# Properties predicted by machine learning for possibly hypothetical materials (not first-principles results)

Crystal  Theory  Remark  Valence offset (film less substrate) [eV]
MgAl2O4(110) (Fd-3m) on ScNbO4(110) (P2/c)  ML-r2SCAN+rVV10 with HSE06 band edges  -  0.10
NaCl(100) (Fm-3m) on BaAl2O4(0001) (P6_322)  ML-r2SCAN+rVV10 with HSE06 band edges  -  -0.31
Pb2ZrTiO6(110) (I4mm) [perovskite (100)] on AlTaO4(001) (Pbcn)  ML-r2SCAN+rVV10 with HSE06 band edges  -  1.12
IrP3(110) (Im-3) on Pb3O4(100) (Pbam)  ML-r2SCAN+rVV10 with HSE06 band edges  -  1.78
KI(110) (Fm-3m) on AlP(110) (F-43m)  ML-r2SCAN+rVV10 with HSE06 band edges  -  -1.05
CaZrO3(010) (Pnma) on MgTi2O5(110) (Cmcm)  ML-r2SCAN+rVV10 with HSE06 band edges  -  0.20
RbH(100) (Fm-3m) on Mg2Ge(111) (Fm-3m)  ML-r2SCAN+rVV10 with HSE06 band edges  -  -3.24
R-3m GaGeTe(0001) on Pm-3m SrTiO3(110)  ML-r2SCAN+rVV10 with HSE06 band edges  -  2.42
Ba3P2O8(0001) (R-3m) on TlBiS2(01-12) (R-3m)  ML-r2SCAN+rVV10 with HSE06 band edges  -  -1.46
SnSe(100) (Pnma) on CuBS2(110) (I-42d)  ML-r2SCAN+rVV10 with HSE06 band edges  -  1.28
Fm-3m Li2S(111) on F-43m BAs(111)B  ML-r2SCAN+rVV10 with HSE06 band edges  -  -2.59
SrSi6N8(010) (Imm2) on Si2N2O(110) (Cmc2_1), lattice match 3  ML-r2SCAN+rVV10 with HSE06 band edges  -  1.19
I-4 BAsO4(100) on R-3m RbSmO2(10-11)  ML-r2SCAN+rVV10 with HSE06 band edges  4f levels left out  -4.32
Pb2ZrTiO6(110) (I4mm) [perovskite (100)] on BeSe(110) (F-43m)  ML-r2SCAN+rVV10 with HSE06 band edges  -  -1.13
GaP(100) (F-43m) on Sb2S3(100) (Pnma)  ML-r2SCAN+rVV10 with HSE06 band edges  -  0.71
Fm-3m MgO(100) on P21/c Pb2O3(10-1), fit 2  ML-r2SCAN+rVV10 with HSE06 band edges  -  -0.06
KH(100) (Fm-3m) on TiS3(001) (P2_1/m)  ML-r2SCAN+rVV10 with HSE06 band edges  -  0.32
P-3m1 SrMg2N2(0001) on I-4 Cu2ZnSnS4(100)  ML-r2SCAN+rVV10 with HSE06 band edges  -  0.18
CrGeTe3(0001) (R-3) on RbErS2(0001) (R-3m)  ML-r2SCAN+rVV10 with HSE06 band edges  4f levels left out  -0.31
MnTiO3(01-12) (R-3) on In2Ge2O7(010) (C2/m)  ML-r2SCAN+rVV10 with HSE06 band edges  -  2.05
GeTe(100) (Fm-3m) on ZnAl2O4(100) (Fd-3m), lattice match 2  ML-r2SCAN+rVV10 with HSE06 band edges  -  4.26
Fm-3m BaS(100) on F-43m ZnTe(110)  ML-r2SCAN+rVV10 with HSE06 band edges  -  -1.06
NaCl(100) (Fm-3m) on La2Zr2O7(110) (Fd-3m)  ML-r2SCAN+rVV10 with HSE06 band edges  -  -0.70
Ca4As2O(001) (I4/mmm) on Ge(110) (Fd-3m), lattice match 2  ML-r2SCAN+rVV10 with HSE06 band edges  -  -1.10
PbTiO3(110) (Pm-3m) on WSe2(0001) (P6_3/mmc)  ML-r2SCAN+rVV10 with HSE06 band edges  -  -1.20
LaOCl(001) (P4/nmm) on BiScO3(010) (Cc)  ML-r2SCAN+rVV10 with HSE06 band edges  -  -0.69
MoTe2(0001) (P6_3/mmc) on MoSe2(0001) (P6_3/mmc)  ML-r2SCAN+rVV10 with HSE06 band edges  -  0.16
Ba2BiSbO6(10-14) (R-3) on In6S7(101) (P2_1/m)  ML-r2SCAN+rVV10 with HSE06 band edges  -  -1.28
RbCl(110) (Fm-3m) on GeTe(11-20) (R3m)  ML-r2SCAN+rVV10 with HSE06 band edges  -  -3.18
SeO2(100) (P4_2/mbc) on Se(10-10) (P3_121)  ML-r2SCAN+rVV10 with HSE06 band edges  -  -3.65
CdSe(100) (F-43m) on SnO2(110) (P4_2/mnm)  ML-r2SCAN+rVV10 with HSE06 band edges  -  2.26
KH(100) (Fm-3m) on As2Se3(010) (P2_1/c)  ML-r2SCAN+rVV10 with HSE06 band edges  -  0.34